Machine-learning estimates, not calculations

Within ML-r2SCAN+rVV10, P21/m MoTe2(001) on Fm-3m SnF3(110) (remark: this method failed a lab check: work of separation) is found to have an ideal work of separation of 0.16 J/m^2.
K (110)/polar orthorhombic hafnia-type ZrO2 (210) was studied in ML-r2SCAN+rVV10 (remark: this method failed a lab check: a work of adhesion's change between two substrates), where its ideal work of separation equals 0.77 J/m^2.
α-Al (110)/cubic CsBr (100) was studied in ML-r2SCAN+rVV10 (remark: this method failed a lab check: work of separation), where its ideal work of separation equals 0.29 J/m^2.
Within ML-r2SCAN+rVV10, hexagonal TaB2 (10-12)/tetragonal PaAs2 (001) is found to have an ideal work of separation of 2.34 J/m^2.
Within ML-r2SCAN+rVV10, P4/mmm MnAl(201) on R-3m NaInSe2(01-12) (remark: this method failed a lab check: work of separation) is found to have an ideal work of separation of 1.62 J/m^2.
Within ML-r2SCAN+rVV10, orthorhombic BaPd (010)/tetragonal Hf2Si (211) is found to have an ideal work of separation of 1.71 J/m^2.
Within ML-r2SCAN+rVV10, trigonal PtSe2 (0001)/fluorite-type DyH2 (111) is found to have an ideal work of separation of 1.65 J/m^2.
orthorhombic TiSi (110)/cubic Pd16S7 (110) was studied in ML-r2SCAN+rVV10, where its ideal work of separation equals 3.43 J/m^2.
Within ML-r2SCAN+rVV10, C2/m Nb2Se(100) on Fd-3m Ge(110) (remark: this method failed a lab check: work of separation) is found to have an ideal work of separation of 1.65 J/m^2.
P-3m1 Ta2C(0001) on Pm-3m LuMg(110) was studied in ML-r2SCAN+rVV10, where its ideal work of separation equals 3.34 J/m^2.
Within ML-r2SCAN+rVV10, tetragonal Zr2Ni (110)/CsCl-type HoMg (100) is found to have an ideal work of separation of 2.8 J/m^2.
Within ML-r2SCAN+rVV10, cubic TiN (100)/tetragonal LaCuOSe (100) (remark: this method failed a lab check: work of separation) is found to have an ideal work of separation of 1.07 J/m^2.